Estimated by a model fitted to DFT

When a vanadium interstitial adjacent to substitutional nitrogen in C [Fd3̄m, no. 227] is calculated with ML-HSE06, the E_bind (energy released on pairing) for (N_{C}–vanadiumᵢ)⁻¹ formed from N_{C}⁻¹ + vanadiumᵢ⁰ is 3.45 eV.

When the first-neighbour pair formed by substitutional Sc on the Mg site and an interstitial H atom in MgO [Fm-3m] is calculated with ML-HSE06, the binding energy for all-neutral constituents is 3.23 eV.

When a complex of an O atom occupying a S site and an extra, interstitial Na atom in 2H-WS2 [P63/mmc] is calculated with ML-HSE06, the binding energy (Fermi level at mid-gap) is 0.06 eV.

We ran estimated HSE06 on the 1NN complex of the Li_i defect with interstitial K in α-quartz SiO2 and found that its energy released by the reaction K_i(+1) + Li_i(+1) → K_i–Li_i(+2) is -1.02 eV.

When interstitial N and Ga at a site normally held by Si side by side in 4H-SiC is calculated with ML-predicted HSE06, the neutral binding energy is 1.59 eV.

When Cu on the Ga sublattice adjacent to Hf substituting for Ga in zinc-blende GaAs is calculated with ML-HSE06, the binding energy, neutral complex from neutral partners is 1.55 eV.

We ran ML-HSE06 on N on the O sublattice immediately neighbouring the N_O substitutional defect in monoclinic HfO2 [P21/c] and found that its energy lowering upon pairing, N_O(+1) + N_O(+2) → N_O–N_O(+3) is 3.45 eV.

When scandium at the lanthanum position next to a vanadium interstitial defect in hexagonal lanthana is calculated with ML-HSE, the E_bind for Sc_La^0 + vanadium_i^4+ -> (Sc_La–vanadium_i)^4+ (> 0 is attractive) is 0.82 eV.

When the Cu_i defect next to the F_O substitutional defect in bixbyite In2O3 is calculated with estimated HSE06, the stabilization energy of the pair in F_O(+1) + Cu_i(+1) → F_O–Cu_i(+2) is -0.25 eV.

We ran surrogate HSE06 on a nearest-neighbor pair of a potassium interstitial and interstitial beryllium in Hf0.5Zr0.5O2 in hafnia's polar orthorhombic form, with Hf and Zr in alternate (001) planes and found that its binding energy (positive if they attract) (Be_i(+2) + K_i(+1) → Be_i–K_i(+3)) is -0.14 eV.

When the Mg_Ga substitutional defect next to one N atom in an interstitial position in β-Ga2O3 is calculated with ML-predicted HSE06, the energy gain upon Mg_Ga(0) + N_i(+2) → Mg_Ga–N_i(+2) is 0.92 eV.

We ran ML-HSE06 on As on O's site next to Zr on Al's site in alpha-Al2O3 [R-3c] and found that its energy gain upon As_O(-1) + Zr_Al(-1) → As_O–Zr_Al(-2) is 0.45 eV.

We ran ML-estimated HSE06 on a complex of a single Mg atom replacing Ge and Sb occupying one Si site at nearest-neighbour separation in zinc-blende SiGe (an ordered alloy) and found that its binding energy when E_F lies at the valence band's top is 0.74 eV.

When the Al_Zn-Zr_Zn complex in wurtzite ZnO is calculated with ML-predicted HSE06, the binding energy of the neutral pair is -0.87 eV.

When a single Ta atom replacing W as a nearest neighbour of the F_Se substitutional defect in 2H-WSe2 is calculated with estimated HSE06, the charge-conserving binding energy for F_Se(+1) + Ta_W(-1) → F_Se–Ta_W(0) is 0.95 eV.

When interstitial oxygen beside copper on the yttrium site in cubic Y2O3 [Ia-3] is calculated with ML-HSE06, the defect-pair binding energy for Cu_Y(0) + O_i(0) → Cu_Y–O_i(0) is 1.18 eV.

When a single Mo atom replacing Zr and La on the Zr sublattice side by side in monoclinic ZrO2 is calculated with surrogate HSE06, the energy lowering upon pairing, La_Zr(0) + Mo_Zr(+2) → La_Zr–Mo_Zr(+2) is 0.3 eV.

We ran ML-predicted HSE06 on a complex of cadmium substituting for gallium and a nitrogen interstitial in wurtzite GaN [P63mc] and found that its Fermi-level-dependent binding energy at mid-gap is 0.84 eV.

When the first-neighbour pair formed by a single Na atom replacing B and substitutional Al on the B site in h-BN is calculated with surrogate HSE06, the charge-conserving binding energy for Al_B(0) + Na_B(-1) → Al_B–Na_B(-1) is 0.83 eV.

We ran ML-predicted HSE06 on a nickel interstitial beside a copper interstitial in diamond-cubic Ge [Fd-3m] and found that its pair binding energy for a Fermi level at the valence band's top is 0.11 eV.

When the nearest-neighbour configuration of a single W atom replacing Zn and Hf occupying one Zn site in zinc-blende ZnSe [F-43m] is calculated with ML-estimated HSE06, the Fermi-level-dependent binding energy at the conduction band's bottom is 0.53 eV.

We ran ML-predicted HSE06 on a complex of a P atom occupying a Si site and a Co_i interstitial in silicon and found that its Fermi-level-dependent binding energy at the valence band's top is -0.53 eV.

We ran ML-estimated HSE06 on Al on Zn's site next to Sn on Zn's site in InGaZnO4 [P2/m] (an ordered alloy) and found that its complex binding energy with E_F at the conduction band's bottom is -0.17 eV.

We ran estimated HSE06 on a Hf_Sr substitution beside Al replacing a Ti atom in antiferrodistortive SrTiO3 and found that its complex binding energy with E_F at mid-gap is 0.1 eV.